Surrogate-model predictions

According to estimated r2SCAN, B migration by the interstitial mechanism in YF3 (Pnma) (orthorhombic, charge +3) has a migration barrier of 1.16 eV.
At the ML-r2SCAN level, migration of the nitrogen interstitial in InP (No. 216) (zinc-blende, -1 charge state) shows a migration barrier of 1.6 eV.
According to ML-predicted r2SCAN, Cl migration by the vacancy mechanism in ZrO2 (P42/nmc) (tetragonal, on O's site, paired with a vacancy of O, charge +3) has a migration barrier of 1.39 eV.
According to ML-predicted r2SCAN, migration of the iron interstitial in SiC (No. 186) (4H, +1 charge state) has a migration barrier of 2.27 eV.
According to surrogate r2SCAN, migration of the beryllium interstitial in AlLaO3 (No. 167) (rhombohedral, +2 charge state) has a migration barrier of 1.46 eV.
According to estimated r2SCAN, V_Ti-mediated Ta_Ti diffusion in TiC (No. 225) (rock-salt) has a migration barrier of 5.53 eV.
According to surrogate r2SCAN, migration of the zinc interstitial in Si3N4 (No. 176) (β-phase, +2 charge state) has a migration barrier of 0.04 eV.
At the estimated HSE06 level, Sn migration by the vacancy mechanism in Si (Fd-3m) (diamond-cubic, on Si's site, paired with a vacancy of Si, charge -2) shows a migration barrier of 1.61 eV.
At the ML-predicted r2SCAN level, migration of the titanium interstitial in BeO (No. 186) (wurtzite, +2 charge state) shows a migration barrier of 1.3 eV.
At the ML-r2SCAN level, migration of the manganese interstitial in TiO2 (No. 136) (rutile, +4 charge state) shows a migration barrier of 1.24 eV.
According to surrogate r2SCAN, migration of the tellurium interstitial in Y2O3 (No. 206) (bixbyite, neutral) has a migration barrier of 1.1 eV.
At the surrogate r2SCAN level, migration of the germanium interstitial in Cu2O (No. 224) (cuprite, neutral) shows a migration barrier of 0.57 eV.
According to surrogate r2SCAN, Fe migration by the interstitial mechanism in Al2O3 (R-3c) (corundum, charge 0) has a migration barrier of 2.15 eV.
According to estimated HSE06, migration of the manganese interstitial in BAs (No. 216) (zinc-blende, neutral) has a migration barrier of 1.84 eV.
At the estimated HSE06 level, Al migration by the interstitial mechanism in SiGe (F-43m) (ordered zinc-blende, charge -1) shows a migration barrier of 1.1 eV.
According to ML-predicted HSE06, vanadium migration by the interstitial mechanism in HfO2 (P21/c) (monoclinic, charge +2) has a migration barrier of 2.93 eV.
At the ML-estimated r2SCAN level, V_B-mediated La_B diffusion in BN (No. 216) (zinc-blende, -3 charge state) shows a migration barrier of 3.84 eV.
At the estimated HSE06 level, migration of the calcium interstitial in Al5Y3O12 (No. 230) (garnet, +2 charge state) shows a migration barrier of 0.89 eV.
At the surrogate r2SCAN level, V_Ni-mediated P_Ni diffusion in NiSi2 (No. 225) (fluorite-type) shows a migration barrier of 2.55 eV.
At the ML-estimated r2SCAN level, Bi migration by the interstitial mechanism in LiTaO3 (R3c) (rhombohedral, charge +1) shows a migration barrier of 1.26 eV.
At the estimated r2SCAN level, migration of the rhenium interstitial in AlN (No. 186) (wurtzite, +2 charge state) shows a migration barrier of 2.08 eV.
According to ML-estimated HSE06, Al migration by the interstitial mechanism in ZnTe (F-43m) (zinc-blende, charge +3) has a migration barrier of 1.23 eV.
At the estimated r2SCAN level, migration of the carbon interstitial in SnO2 (No. 136) (rutile, -2 charge state) shows a migration barrier of 1.52 eV.
At the ML-r2SCAN level, migration of the germanium interstitial in GaAs (No. 216) (zinc-blende, +4 charge state) shows a migration barrier of 1.62 eV.